Output of a DFT surrogate for known or invented materials:

## MgSnAsN [Cc, #9]
ML-r2SCAN+rVV10 results
vibrational contribution to the free energy at 200 K: 34 meV atom⁻¹

## Li₃MgCo₄O₁₂ [Im3̄, #204]
ML-r2SCAN+U results
net magnetization: 0.12 μ_B/atom

## C₁₂H₆CdCl₂N₂O₄ [C2/c, #15]
ML-r2SCAN meta-GGA results
non-SOC r2SCAN band gap: 3.0 eV

## YRh₂Cu [R3m, #160]
ML-r2SCAN meta-GGA results
maximum Drude plasma frequency: 3.6 eV